In place of calculations or measurements, all entries below give a machine-learned model's estimate of what the named method would yield. Some random noise has been added.

At the ML-HSE06 level, the vacancy-dopant cluster binding energy (amount by which the neutral cluster lies below all its isolated neutral parts) for the vacancy-dopant cluster SiAsV in germanium is 1.4 eV.
The predicted pair stabilization energy (energy saved by combining two neutral defects into a neutral complex) for substitutional Sr and one Sr atom in place of a host Ge atom in adjacent positions in the germanium lattice, using ML-HSE06, is about 2.4 eV.
The stepwise interstitial binding energy that ML-HSE06 assigns to a dopant-vacancy complex of composition Ge3V in Si after capturing the Na_i defect (remark: all defects neutral) is about 2.6 eV.
Note that the ML-HSE06 trap binding energy (last interstitial only, all species neutral, positive if trapped) for Si (Fd-3m) containing interstitial B attached to the vacancy-dopant cluster In4V is 1.9 eV.
The binding energy (separated minus paired, all defects neutral) for a defect pair in germanium with an extra Nb atom between lattice sites next to an extra Ni atom between lattice sites, according to ML-HSE06, is 0.88 eV.
The ML-HSE06 value of the binding energy (drop in energy from two distant neutral defects to one neutral pair) for the F-on-Ge substitution and substitutional Ti on the Ge site in adjacent positions in the Ge (Fd-3m) lattice is 2.36 eV.
Method: ML-HSE06; property: pair binding energy (neutral charge states, negative if unbound); structure: one Li atom in place of a host Ge atom next to the N_Si substitutional defect in SiGe; value: 2.83 eV.
ML-HSE06 | the Pt_i defect adjacent to B substituting for Si in Si (Fd-3m) | pair binding strength (energy by which the neutral pair lies below its separate neutral constituents) | about 1.0 eV
The value we adopt for the ML-HSE06 neutral-pair binding energy (positive when the pair is more stable than its separate neutral parts) of the Re_Si substitutional defect as a nearest neighbour of one Nb atom in place of a host Ge atom in SiGe, ordered as zinc blende (the real alloy is random) is 2.43 eV.
System: an interstitial Mo atom added to the dopant-decorated vacancy SiV in germanium; functional: ML-HSE06; interstitial detachment energy (cost of moving the added interstitial far from the cluster, all species neutral): 3.6 eV.
ML-HSE06 | the complex formed when the vanadium interstitial joins a vacancy whose nearest neighbours include four Ge in Si | interstitial binding energy (relative to the existing neutral cluster and a distant neutral interstitial, positive if bound) | 3.2 eV
